# Machine-learning estimates for real and hypothetical materials

According to ML-r2SCAN+rVV10 with HSE06 band edges, the CsPbCl3(110)/CaZn2As2(0001) heterointerface has a VBM of CsPbCl3 relative to CaZn2As2 of -1.20 eV.
According to ML-r2SCAN+rVV10 with HSE06 band edges, Fm-3m RbF(100) on P-43m Cu3TaTe4(100) has a VBM of RbF relative to Cu3TaTe4 of -3.47 eV.
At the ML-r2SCAN+rVV10 with HSE06 band edges level, F-43m SiGe(110) on Cmcm Ta3N5(001) shows a VBM of SiGe relative to Ta3N5 of 1.86 eV.
According to ML-r2SCAN+rVV10 with HSE06 band edges, the ZnWO4(010)/PbZrO3(001) heterointerface has a VBM of ZnWO4 relative to PbZrO3 of -1.66 eV.
According to ML-r2SCAN+rVV10 with HSE06 band edges, the Sr2ZnN2(110)/PbTe(100) heterointerface has a VBM of Sr2ZnN2 relative to PbTe of -0.63 eV.
According to ML-r2SCAN+rVV10 with HSE06 band edges, the HfS2(0001)/Si(111) heterointerface has a VBM of HfS2 relative to Si of -0.71 eV.
At the ML-r2SCAN+rVV10 with HSE06 band edges level, the GeSb2Te4(0001)/Al5C3N(0001) heterointerface shows a VBM of GeSb2Te4 relative to Al5C3N of 0.39 eV.
According to ML-r2SCAN+rVV10 with HSE06 band edges, the AlPO4(10-10)/SrN2O6(110) heterointerface has a VBM of AlPO4 relative to SrN2O6 of -1.25 eV.
According to ML-r2SCAN+rVV10 with HSE06 band edges, the InN(0001)A/Bi2OS2(001) heterointerface has a VBM of InN relative to Bi2OS2 of -0.68 eV.
At the ML-r2SCAN+rVV10 with HSE06 band edges level, the NaF(100)/ZnWS4(010) (P2/c) heterointerface, lattice match 2 shows a VBM of NaF relative to ZnWS4 of -2.48 eV.
At the ML-r2SCAN+rVV10 with HSE06 band edges level, the Bi2Te2S(0001)/SrNb2O6(011) heterointerface shows a VBM of Bi2Te2S relative to SrNb2O6 of 1.51 eV.
At the ML-r2SCAN+rVV10 with HSE06 band edges level, the GaF3(10-14)/MgGeP2(001) heterointerface shows a VBM of GaF3 relative to MgGeP2 of -5.58 eV.
According to ML-r2SCAN+rVV10 with HSE06 band edges, Fm-3m Xe(110) on P4/nmm AcOCl(001), fit 2 has a VBM of Xe relative to AcOCl of -0.58 eV.
According to ML-r2SCAN+rVV10 with HSE06 band edges, Fm-3m KCl(100) on R-3m RbTmS2(0001) (remark: 4f levels left out) has a VBM of KCl relative to RbTmS2 of -4.15 eV.
At the ML-r2SCAN+rVV10 with HSE06 band edges level, the Li3Sb(110)/BaZnOS(010) heterointerface shows a VBM of Li3Sb relative to BaZnOS of 2.64 eV.
At the ML-r2SCAN+rVV10 with HSE06 band edges level, R-3m YOF(0001) on Pnma SrCaGe(001) shows a VBM of YOF relative to SrCaGe of -5.39 eV.